Estimates for ideal, clean interfaces

orthorhombic LaRh(010)/L21 Co2FeAl(110) interface by surrogate r2SCAN+rVV10 -> work of separation W_sep 2.58 J/m^2
hexagonal Ru(0001)/tetragonal ZnSnP2(110) interface by surrogate r2SCAN+rVV10 (remark: this method failed a lab check: work of separation) -> work of separation W_sep 2.82 J/m^2
Au(111) on top of Sb2O3(100) (valentinite type) by surrogate r2SCAN+rVV10 (remark: this method failed a lab check: a work of adhesion's change between two substrates) -> work of separation W_sep 0.57 J/m^2
hexagonal GaN(0001)A/orthorhombic BaCO3(001) interface by surrogate r2SCAN+rVV10 -> work of separation W_sep 1.2 J/m^2
Cu(111) on top of LaGaO3(010) (orthorhombic perovskite type) by surrogate r2SCAN+rVV10 (remark: this method failed a lab check: a work of adhesion's change between two substrates) -> work of separation W_sep 1.96 J/m^2
Fm-3m Pd(111) on I41/amd CaCrO4(100) by surrogate r2SCAN+rVV10 (remark: this method failed a lab check: work of separation) -> work of separation W_sep 0.93 J/m^2
Fm-3m TaN(100) on R-3m Sb(01-15) by surrogate r2SCAN+rVV10 -> work of separation W_sep 1.17 J/m^2
P63/mmc Sm(0001) on Pm-3m MgAu(100) by surrogate r2SCAN+rVV10 -> work of separation W_sep 2.78 J/m^2
P6/mmm NbAu2(10-10) on P213 RhSi(100) by surrogate r2SCAN+rVV10 -> work of separation W_sep 4.01 J/m^2
P42/mnm GeO2(100) on Cmc21 K2S3(110) by surrogate r2SCAN+rVV10 -> work of separation W_sep 0.38 J/m^2
cubic CsPbCl3(110)/orthorhombic BaSiN2(010) interface by surrogate r2SCAN+rVV10 -> work of separation W_sep 0.36 J/m^2
hexagonal Sc5Si3(0001)/rhombohedral Sb(0001) interface by surrogate r2SCAN+rVV10 -> work of separation W_sep 1.82 J/m^2
Nb(110) on top of Ti5Si3(10−10) (Mn5Si3 type) by surrogate r2SCAN+rVV10 (remark: this method has passed no lab check, and failed one on pairs that react) -> work of separation W_sep 4.13 J/m^2
hexagonal Ti2GaC(0001)/orthorhombic PdSi(111) interface by surrogate r2SCAN+rVV10 -> work of separation W_sep 4.38 J/m^2
cubic LaRu2(110)/orthorhombic CaZrO3(100) interface by surrogate r2SCAN+rVV10 (remark: this method failed a lab check: work of separation) -> work of separation W_sep 1.96 J/m^2
I41/amd BaCu2O2(100) on R-3m RbLuO2(0001) by surrogate r2SCAN+rVV10 -> work of separation W_sep 0.37 J/m^2